Crystal, Symmetry, System, Functional, Close anti-site pair energy [eV]
RbKNaTlF6, P2_1/c, "Na–Rb antisite pair, charge: 0", ML-r²SCAN, 0.71
CrRhGeO6, P4_2nm, "Ge–Rh antisite pair, charge: 0", ML-r²SCAN+U, -0.10
Mn7Cd7In6Pd12, P3m1, "Mn–Pd antisite pair, charge: 0", ML-r²SCAN, 0.04
Ba2CaAl2Ge2, Immm, "Ba–Ca antisite pair, charge: 0", ML-r²SCAN, 0.48
Li2HgSiTe4, I-42m, "Li–Si antisite pair, charge: 0", ML-r²SCAN, 1.53
InGaP2, R3m, "P and Ga on each other's sites, charge: 0", ML-r²SCAN+rVV10, 2.72
Hf2TiC2, Pmmn, "C–Ti antisite pair, charge: 0", ML-r²SCAN, 10.25
K2BeSnSe4, I-4, "Be–Sn antisite pair, charge: 0", ML-r²SCAN+rVV10, 1.20
Mn2Pt3Cu3, Pmmm, "Cu–Mn antisite pair, charge: 0", ML-r²SCAN, 0.04
MnMoTeO6, C2, "Te–Mn antisite pair, charge: 0", ML-r²SCAN+rVV10, 1.46
Y4GaTe3, P4122, "Ga and Y on each other's sites, charge: 0", ML-r²SCAN, 4.55
YAgS2, R-3m, "S–Ag antisite pair, charge: 0", ML-r²SCAN+rVV10, 3.38
BaSrPd4Ge2, P-6m2, "Sr–Ba antisite pair, charge: 0", ML-r²SCAN, 0.03
NaCaVO4, Cmcm, "Ca–V antisite pair, charge: 0", ML-r²SCAN, 5.37
Zr5Al4, P63/mcm, "Al and Zr on each other's sites, charge: 0", ML-r²SCAN, 1.29
Zr6ZnAl, P4/mmm, "Al and Zn on each other's sites, charge: 0", ML-r²SCAN, 0.18
CaFe4O7, C2/c, "Ca–Fe antisite pair, charge: 0", ML-r²SCAN, 2.24
Sr2GaAl, R3m, "Ga–Sr antisite pair, charge: 0", ML-r²SCAN, 2.72
Ni2W(CN)8, I4/mcm, "Ni–W antisite pair, charge: 0", ML-r²SCAN, 3.40
Ni2Pd3Be3, P4/mmm, "Pd–Be antisite pair, charge: 0", ML-r²SCAN, 1.43
K2SrCdP2, Pmc2_1, "K–Sr antisite pair, charge: 0", ML-r²SCAN, 0.65
HfV4O6, P-31m, "V–Hf antisite pair, charge: 0", ML-r²SCAN, 2.11
SnNO3F, P2_1/c, "F–O antisite pair, charge: 0", ML-r²SCAN+rVV10, 1.61
NiGe4, P-1, "Ni–Ge antisite pair, charge: 0", ML-r²SCAN, 1.58